Surrogate-model predictions

Crystal	Symmetry	System	Method	Result
Cu2O	Pn-3m	Br on O's site next to interstitial Ni	ML-predicted HSE06	Eb (neutral pair from neutral constituents, > 0 is attractive) 0.54 eV
C-type scandium oxide	-	complex of an interstitial C atom and a Mg atom occupying a Sc lattice site	ML-predicted HSE06	Eb (Mg_Sc[−1] + C_i[+4] → (Mg_Sc-C_i)[+3], > 0 is attractive) 1.95 eV
wurtzite aluminum nitride	P63mc	complex of a P atom occupying a N lattice site and a Mg atom occupying an Al lattice site	estimated HSE06	Eb (Mg_Al[0] + P_N[+2] → (Mg_Al-P_N)[+2], > 0 is attractive) 1.72 eV
4H-silicon carbide	-	complex of a Cu atom occupying a C lattice site and a B atom occupying a C lattice site	surrogate HSE06	Eb (B_C[−1] + Cu_C[−2] → (B_C-Cu_C)[−3], > 0 is attractive) -0.45 eV
IGZO	P2/m	complex of a N atom occupying an O lattice site and a Ca atom occupying a Ga lattice site, an ordered alloy	ML-predicted HSE06	Eb (neutral pair from neutral constituents, > 0 is attractive) 0.6 eV
ZrSiO4	I41/amd	La on Si's site next to a vacancy of Zr	ML-estimated HSE06	Eb (Fermi energy at mid-gap, > 0 is attractive) -0.35 eV
sphalerite zinc telluride	-	complex of a Li atom occupying a Zn lattice site and a C atom occupying a Zn lattice site	ML-predicted HSE06	Eb (Fermi energy at the valence band edge, > 0 is attractive) 0.79 eV
theta-alumina	C2/m	complex of a Na atom occupying an Al lattice site and a Ga atom occupying an Al lattice site	ML-estimated HSE06	Eb (neutral pair from neutral constituents, > 0 is attractive) 0.01 eV
cassiterite (tin dioxide)	-	complex of a vacant Sn site and a Ti atom occupying a Sn lattice site	ML-HSE06	Eb (Fermi energy at the conduction band edge, > 0 is attractive) 0.93 eV
rutile germanium dioxide	-	complex of a vacant Ge site and a Se atom occupying an O lattice site	ML-predicted HSE06	Eb (Se_O[0] + Va_Ge[−4] → (Se_O-Va_Ge)[−4], > 0 is attractive) 1.53 eV
molybdenite (molybdenum disulfide)	P63/mmc	complex of a Zr atom occupying a Mo lattice site and a Mg atom occupying a Mo lattice site	surrogate HSE06	Eb (Mg_Mo[−1] + Zr_Mo[−2] → (Mg_Mo-Zr_Mo)[−3], > 0 is attractive) -0.34 eV
zinc-blende InP	F-43m	Si on In's site next to interstitial O	estimated HSE06	Eb (Si_In[+1] + O_i[0] → (Si_In-O_i)[+1], > 0 is attractive) 0.45 eV
zinc-blende gallium phosphide	F-43m	complex of a Si atom occupying a Ga lattice site and an Al atom occupying a Ga lattice site	estimated HSE06	Eb (neutral pair from neutral constituents, > 0 is attractive) 0 eV
diamond cubic silicon	-	complex of an interstitial Ni atom and Ge at a substitutional site	surrogate HSE06	Eb (Ge_Si[0] + Ni_i[0] → (Ge_Si-Ni_i)[0], > 0 is attractive) -0.07 eV
HZO	Pc	complex of a P atom occupying an O lattice site and an As atom occupying a Zr lattice site, an ordered alloy	surrogate HSE06	Eb (As_Zr[+1] + P_O[+7] → (As_Zr-P_O)[+8], > 0 is attractive) 0.04 eV
wurtzite zinc oxide	-	complex of an In atom occupying a Zn lattice site and a Ga atom occupying an O lattice site	surrogate HSE06	Eb (Fermi energy at the valence band edge, > 0 is attractive) -1.26 eV
germanium-I	-	complex of In at a substitutional site and Al at a substitutional site	ML-HSE06	Eb (Al_Ge[−1] + In_Ge[−1] + h⁺ → (Al_Ge-In_Ge)[−1], > 0 is attractive) -0.27 eV
monoclinic hafnium oxide	-	complex of an interstitial Cu atom and a Mo atom occupying a Hf lattice site	estimated HSE06	Eb (Mo_Hf[−1] + Cu_i[+1] → (Mo_Hf-Cu_i)[0], > 0 is attractive) 0.77 eV
zinc-blende boron arsenide	-	complex of a Si atom occupying a B lattice site and a Cu atom occupying a B lattice site	ML-HSE06	Eb (neutral pair from neutral constituents, > 0 is attractive) 1.91 eV
zircon-type hafnium silicate	-	complex of a Mn atom occupying a Si lattice site and a F atom occupying an O lattice site	ML-HSE06	Eb (Fermi energy at the conduction band edge, > 0 is attractive) 0.31 eV
zinc-blende GaAs	F-43m	Cd on Ga's site next to Zn on Ga's site	ML-predicted HSE06	Eb (Fermi energy at the conduction band edge, > 0 is attractive) -0.3 eV
wurtzite GaN	P63mc	Sc on Ga's site next to interstitial N	estimated HSE06	Eb (neutral pair from neutral constituents, > 0 is attractive) 0.52 eV
hexagonal La2O3	P-3m1	Hf on La's site next to Hf on La's site	ML-HSE06	Eb (Fermi energy at the conduction band edge, > 0 is attractive) 0.34 eV
tetragonal strontium titanate	I4/mcm	complex of an Y atom occupying a Sr lattice site and antisite Ti on the Sr sublattice	ML-estimated HSE06	Eb (Ti_Sr[+2] + Y_Sr[+1] → (Ti_Sr-Y_Sr)[+3], > 0 is attractive) -0.05 eV